Properties predicted by machine learning

| crystal | space group | theory | remark | result |
|---|---|---|---|---|
| cubic Cs₂ZrMoO₆ | Fm3̄m | ML-r2SCAN | without LO-TO splitting | highest phonon wavenumber at q = 0 (without LO–TO splitting) 773 cm-1 |
| HfO₂-Ta₂O₅-La₂O₃-SiO₂ glass (molar ratio 59.3:13.6:9.9:17.3) | - | ML-r2SCAN+rVV10 | a learned potential made the glass | tensile modulus 108 GPa |
| Tl(0001)/MgCO₃(101̄4) interface | - | ML-r2SCAN+rVV10 | this method failed a lab check | work of separation 0.31 J m⁻² |
| triclinic Ca₆SiTe₆O₃ | P1̄ | ML-r2SCAN+rVV10 | - | enthalpy of formation -2.11 eV per atom |